Surrogate-model predictions for possibly hypothetical materials

When Cu2BeGeTe4 [I-4] is calculated with ML-r2SCAN+rVV10, the hole mass (along c) is 0.4 m_e.
When the barium titanium tin oxide BaTiSn3O9 [P-6c2] is calculated with ML-DFT-r2SCAN, the hole mass (along c) is 2.6 m_e.
When the magnesium aluminum carbide MgAl2C2 [P-3m1] is calculated with ML-DFT-r2SCAN, the hole mass (along c) is 1.0 m_e.
When the yttrium silver sulfide YAgS2 [I4_1md] is calculated with ML-DFT-r2SCAN, the hole mass (along c) is 2.0 m_e.